Machine-learning estimates, not calculations

## cubic NdB₆ (111)/cubic HoHg (111) stack
surrogate r2SCAN+rVV10 results
interfacial work of separation: 2 J m-2

## cubic VIr₃ (100)/monoclinic TaAs₂ (20-1) stack
surrogate r2SCAN+rVV10 results
interfacial work of separation: 3.9 J m-2